Machine-learning estimates, not calculations

According to ML-estimated HSE06, Al on Hf's site next to interstitial K in monoclinic HfO2 (space group P21/c) has an energy gain upon Al_Hf(-1) + K_i(+1) → Al_Hf–K_i(0) of 1.06 eV.